| formula | space group | case | method | remark | result |
|---|---|---|---|---|---|
| δ-NbN(100) deposited on tetragonal ZnSnP₂(100) | - | - | ML-r2SCAN+rVV10 with HSE06 band edges | this method failed a lab check | n-type Schottky barrier 1.1 eV |
| Al₁₂O₂₄Se₂Sn₇Zn | R3m | (112̄0) surface plane | ML-r²SCAN | - | γ_surf 1.2 J/m2 |
| GaS₃Sc | Cmc2₁ | - | ML-r2SCAN+rVV10, quasi-harmonic to first order | - | direction-averaged linear expansion coefficient αL(300 K) computed with the r2SCAN functional 10 ppm/K |
| BeCrK₅Po₃Se₂ | Pm | - | ML-r2SCAN+rVV10 | - | hole effective mass mh* 1.3 mₑ |
| melt-quenched amorphous Si-S-Ag (38 at.% S and 3 at.% Ag, balance Si) | - | - | ML-r2SCAN+rVV10 | a learned potential made the glass | Young's modulus 53 GPa |
| Ti6ZnBi | Pm-3 | (201) surface | ML-RPBE | - | DFT (RPBE) adsorption energy for H* -1.0 eV |
| antimonene monolayer/Co(101̄0) interface | - | - | ML-r2SCAN+rVV10 with HSE06 band edges | this method failed a lab check | n-type Schottky barrier 0.9 eV |
| Ag in contact with AlGaN₂(101̄0) | - | - | ML-r2SCAN with HSE06 band edges | this method failed a lab check | n-type Schottky barrier 2.2 eV |
| CuPd(110) on MgTiO3(10−14) (ilmenite structure) | - | - | ML-r2SCAN+rVV10 with HSE06 band edges | - | n-type Schottky barrier 1.5 eV |
| tetragonal TiAl(110) deposited on cubic C(111) | - | - | ML-r2SCAN+rVV10 with HSE06 band edges | this method failed a lab check | n-type Schottky barrier 4.2 eV |
| amorphous Al75Ti25 oxynitride with 20% N | - | - | ML-r²SCAN | a learned potential made the glass | form. energy -2.7 eV per atom |
| S₄₀Ti₃₇ | P6̄m2 | - | ML-r²SCAN | - | formation energy per atom -1.6 eV per atom |
| Hf4Ga3Sn3Pd12 | P4/mmm | - | ML-r²SCAN | - | r2SCAN plasma frequency 3.6 eV |
| fresnoite (Ba₂O₈Si₂Ti) | - | - | ML-r²SCAN | - | ε∞ 3.1 |
| Cs₂F₁₉O₈Sc₉U | C2/m | - | ML-r²SCAN | - | hole effective mass mh* 9 mₑ |
| Cu₃Au(111)–β-gallia-type Ga₂O₃(100) interface | - | - | ML-r2SCAN+rVV10 with HSE06 band edges | - | n-type Schottky barrier 0.7 eV |